Read every value below as a machine-learned estimate of what the stated method would give, not as a calculation or measurement. Some random noise has been added.

In this work, the binding energy for a single Bi atom replacing Mo directly beside the O adatom in 1L MoTe2 (remark: all defects neutral) at the ML-HSE06 hybrid DFT level is 1.01 eV.
In the ML-HSE06 hybrid DFT description of Sn on Ca's site next to Te on F's site in CaF2 (Fm-3m), the association energy (neutral pair from neutral constituents, positive = bound) is about 6.7 eV.
The table lists the ML-HSE06 hybrid DFT binding energy (positive if they attract) (between neutral defects) for the nickel–oxygen complex (Ni_Ga–O_i) in CuAu-I ordered In0.5Ga0.5As (P-4m2, No. 115, alloy with ordered site occupancy) as 1.0 eV.
The ML-HSE06 hybrid DFT result for the binding energy of the complex (energy cost of separating the pair) for neutral defects of Br replacing O adjacent to interstitial vanadium in beta-gallium(III) oxide is -1.5 eV.
In the ML-HSE06 hybrid DFT description of the B_Al–Naᵢ pair in 2H-AlN, the binding energy (positive if they attract) (between neutral defects) is 1.5 eV.
Using ML-HSE06 hybrid DFT, we find that the binding energy E_b for neutral pair from neutral constituents (energy cost of separating the pair) for the (La_B–V_B) defect complex in hexagonal boron nitride is about 3.9 eV.
The entry for the nearest-neighbour pair of an adsorbed Zr atom and one Te atom in place of a host Se atom in 1L MoSe2 records the ML-HSE06 hybrid DFT binding energy (neutral pair relative to its separate neutral parts, positive if bound) as about 0.60 eV.
Method: ML-HSE06 hybrid DFT; property: complex binding energy (neutral defects, energy released on pairing); structure: interstitial Au next to interstitial Zn in 3C-SiC (F-43m); value: 2.6 eV.
We report the ML-HSE06 hybrid DFT association energy (neutral pair from neutral constituents, positive if bound) for the Ti_Hf-La_Hf associate in hafnium(IV) silicate (HfSiO4) (I4_1/amd, no. 141) as 1.5 eV.
If ML-HSE06 hybrid DFT is used for the Cd-Zn pair (Cd_Zr–Zn_i) in zirconium orthosilicate (#141), the resulting binding energy of the complex (isolated defects minus complex) for neutral defects is 6.6 eV.
What does ML-HSE06 hybrid DFT give for the binding energy (positive if they attract) (between neutral defects) of the O_N–Fe_i center in gallium nitride (GaN)? 0.5 eV.
The table lists the ML-HSE06 hybrid DFT binding energy for neutral pair from neutral constituents (energy released on pairing) for the (B_i–Ta_i) defect complex in indium gallium zinc oxide (InGaZnO4) (P2/m, #10, ordered mixed crystal) as -0.2 eV.
Going by ML-HSE06 hybrid DFT, the binding energy of the complex (> 0 is attractive) for neutral pair from neutral constituents for Mg incorporated on the Hf sublattice paired with Sr incorporated on the Hf sublattice in hafnium oxide (HfO₂) (#29) should be about -0.5 eV.
